{"compound": "Nb2O5", "space_group": "C2/c, no. 15", "system": "300 K", "method": "ML-r2SCAN", "heat-capacity-weighted phonon–phonon linewidth in per cent of frequency": 1.99}
{"compound": "K2WS4", "space_group": "Pnma", "system": "at 300 K", "method": "ML-r2SCAN+rVV10", "heat-capacity-weighted phonon–phonon linewidth in per cent of frequency": 7.49}
{"compound": "Al4CuSnO9", "space_group": "P2/c, no. 13", "system": "300 K", "method": "ML-r2SCAN", "heat-capacity-weighted phonon–phonon linewidth in per cent of frequency": 1.20}
{"compound": "Ge5Se7", "space_group": "P-3, no. 147", "system": "300 K", "method": "ML-r2SCAN+rVV10", "heat-capacity-weighted phonon–phonon linewidth in per cent of frequency": 1.72}
{"compound": "CaMn2O4", "space_group": "P21/m, no. 11", "system": "300 K", "method": "ML-r2SCAN+U", "heat-capacity-weighted phonon–phonon linewidth in per cent of frequency": 2.05}
{"compound": "PbSb2Te4", "space_group": "R-3m, no. 166", "system": "300 K", "method": "ML-r2SCAN+rVV10", "heat-capacity-weighted phonon–phonon linewidth in per cent of frequency": 3.91}
{"compound": "BiGa3O6", "space_group": "P21/c", "system": "at 300 K", "method": "ML-r2SCAN", "heat-capacity-weighted phonon–phonon linewidth in per cent of frequency": 3.33}
{"compound": "Lu3AlO6", "space_group": "R-3, no. 148", "system": "300 K", "method": "ML-r2SCAN", "heat-capacity-weighted phonon–phonon linewidth in per cent of frequency": 1.45}
{"compound": "GaSiSe3", "space_group": "P-31m, no. 162", "system": "300 K", "method": "ML-r2SCAN+rVV10", "heat-capacity-weighted phonon–phonon linewidth in per cent of frequency": 3.80}
{"compound": "δ-BiB3O6", "system": "300 K", "method": "ML-r2SCAN", "heat-capacity-weighted phonon–phonon linewidth in per cent of frequency": 1.17}
{"compound": "NaPb5ScO12", "space_group": "P21/m, no. 11", "system": "300 K", "method": "ML-r2SCAN+rVV10", "heat-capacity-weighted phonon–phonon linewidth in per cent of frequency": 3.43}
{"compound": "Ca3(ScO3)P", "space_group": "P63/mmc", "system": "at 300 K", "method": "ML-r2SCAN", "heat-capacity-weighted phonon–phonon linewidth in per cent of frequency": 2.78}